Rough figures, taken from calculations and perturbed at random.

Based on approximate r2SCAN+rVV10, the ideal work of separation (W_sep) for a film of tetragonal VNi3(101) on monoclinic Sr2B2O5(001) (remark: this method failed a lab check: work of separation) is estimated at 2.15 J/m².
Based on approximate r2SCAN+rVV10, the ideal work of separation (W_sep) for a film of face-centered cubic Pd(111) on monoclinic CaGa4O7(100) (remark: this method failed a lab check: work of separation) is estimated at about 1.5 J/m².
We report the approximate r2SCAN+rVV10 ideal work of separation (W_sep) for a film of cubic HfO2(111) on rhombohedral Bi2Se3(0001) as 0.3 J/m².
Approximate r2SCAN+rVV10 ideal work of separation (W_sep) for a film of tetragonal AlInP2(100) [zincblende (110)] on cubic RuSe2(100): 1.01 J/m².
The approximate r2SCAN+rVV10 value of the ideal work of separation (W_sep) for a film of cubic CoSi2(111) on SnSe(100) (Pnma) (remark: this method failed a lab check: work of separation) is about 0.79 J/m².
Density functional theory with approximate r2SCAN+rVV10 puts the ideal work of separation (W_sep) for Fm-3m Na2Te(111) on R-3c Ga2O3(0001) at about 1.71 J/m².
Q: What is the approximate r2SCAN+rVV10 ideal work of separation (W_sep) for a film of anosovite-type Ta3N5(110) on monoclinic InGa3N4(010) [wurtzite (11-20)]? A: 2.01 J/m².
